compound; space group; functional; predicted VBM–CBM gap [eV]
Ca2CoCuN; #123; ML-r2SCAN meta-GGA; 0.0
Zn2Ga2As2SeS; #51; ML-r2SCAN+rVV10; 1.2